* orthorhombic Ba(TeCN)Cl·H2O (space group Pnma): ML-r2SCAN+rVV10 (remark: without LO-TO splitting) highest zone-center phonon frequency 3775 cm⁻¹
* triclinic Ca6La3GaGe6O24 (space group P-1): ML-r2SCAN meta-GGA (remark: without LO-TO splitting) highest zone-center phonon frequency 832 cm⁻¹